Estimates, from a fitted model

Columns: ML-estimated band-gap energy [eV]; ML-estimated Debye temperature [K]
Ge0.11Sn0.89S | 1.21 220
HgAl4Sb4S | 1.22 240
BaNa0.04Li0.96F3 (Pm-3m) | 10.12 410
LaSbPb2O6 | 2.74 300
Ba0.75Eu0.25S | 2.14 240
Ti0.7Ge0.3O2 | 3.15 720
Cd0.09Hg0.91Se | 0.58 150
AgBiP2S5.9O0.1 | 1.71 220
K2CdSn2S6 | 2.51 190
Ba2La3Sc3CdTe12 | 0.95 190
HoNi0.828Co0.092Sb | 0.29 310
AlVSe2 | 1.26 280
Na2Pd0.4Co0.6Se2 | 1.25 210
Na2TeWO6 (P2_1/c, no. 14) | 3.84 300
Cu1.85Zn0.528Mg0.132Cd0.44SnS4.1 | 1.42 290
Ba3Pr2P4S16 | 3.37 240
KCu2.5Ag0.5S2 | 1.33 240
Cd0.57Hg0.43Te (F-43m, no. 216) | 0.46 150
Nd4Fe(SbS5)2 | 0.94 260
Cs4Sb11O30 | 3.19 360
PdZr0.76Ti0.24S3 | 0.99 260
Ti0.42Si0.58Se2 | 0.90 200
Ba1.4Sr0.6PrRuO6 | 1.30 360
C14H8Co3N10O6 | 3.63 290